# Output of a DFT surrogate (not calculations)

| Crystal | Space group | Functional | Predicted least direct gap [eV] |
|---|---|---|---|
| hexagonal SrPb3O4 | P-62c | ML-r2SCAN | 2.41 |
| Y36W5SeO72 | P-1 | ML-HSE06 | 4.11 |
| HfI4 | P2/c | ML-r2SCAN+rVV10 | 2.38 |
| orthorhombic MnTe2O5 | Pnma | ML-r2SCANh | 3.26 |
| C8H7BrO2 | P21 | ML-HSE06 | 4.10 |
| SnSeS | P21/c | ML-HSE06 | 2.29 |
| orthorhombic SrMoON2 | Pmc21 | ML-r2SCAN | 1.49 |
| rhombohedral C4Se3 | R3m | ML-rev-vdW-DF2 | 1.88 |
| monoclinic Ba3SiAs2 | C2/m | ML-r2SCANh | 1.09 |
| orthorhombic Mg2AlAsN4 | Pmn21 | ML-HSE06 | 3.96 |
| RbLiBa2(BO3)2 | C2/m | ML-HSE06 | 5.66 |
| trigonal Ba3Zr2TiO9 | P-3m1 | ML-r2SCAN | 3.08 |
| monoclinic AgSO3Cl | C2/m | ML-r2SCANh | 4.35 |
| cubic Rb2NaLuCl6 | Fm-3m | ML-HSE06 | 6.66 |
| monoclinic Be8Ge8Sb3AsN12 | P21 | ML-GW (G0W0@r2SCAN) | 2.24 |
| trigonal LiAsTeO6 | P-31c | ML-r2SCAN | 3.64 |